# Learned estimates of DFT results for known or invented materials (not simulated directly)

Crystal & Symmetry & System & Method & Remark & Result \\
\hline
amorphous Sb12Ge6Te82 & - & - & ML-r2SCAN with HSE06's shift & a learned potential made the glass; this method failed a lab check & predicted Tauc gap 0.50 eV \\
KVO2(IO3)2 & P-1 & - & ML-DFT-r2SCAN & - & mean electron mass 5.1 electron masses \\
Na2Tl5Ag3Mg2Cd2S14 & C222 & neutral Tl vacancy, Tl-rich & ML-DFT-r2SCAN & - & defect formation energy 2.66 eV \\
orthorhombic PbS$_{3}$O$_{10}$ & Pbcn & V$_\text{Pb}$ center, Δμ at the growth limit of lowest defect ΔH$_{f}$ & ML-r2SCAN with HSE06 band edges & further charges may be stable & formation energy with Fermi level in mid gap -0.42 eV \\
AsBaCuSe3 & #147 & at 300 K & ML-DFT-r2SCAN & - & isotopically pure lattice thermal conductivity 0.56 W/(m K) \\
orthorhombic BaMnTaN$_{3}$ & Pnma & - & ML-DFT-HSE06 & - & electronic permittivity 6.66 \\
TaIr$_{3}$ (100)/VFeSb (110) & - & - & ML-r2SCAN+rVV10 & this method failed a lab check & work of separation 4.80 J/m² \\
amorphous N33Ti28La23Ba16 oxide & - & - & ML-r2SCAN+rVV10 & a learned potential made the glass & formation energy -2.93 eV/atom \\